| Crystal | Symmetry | Functional | LSPR quality factor −ε′/ε″ (λ = 633 nm) |
|---|---|---|---|
| Pt-Zn compound PtZn7 | Fm-3m, #225 | ML-r²SCAN | 1.04 |
| Al2Sn7Ge3C | Fd-3m, #227 | ML-r²SCAN | 0.03 |
| Ca-Ir-Cu compound Ca5IrCu4 | P4/mmm, #123 | ML-r²SCAN | 0.99 |
| Fe-Ru-Au compound Fe5RuAu4 | P4/mmm, #123 | ML-r²SCAN | 0.42 |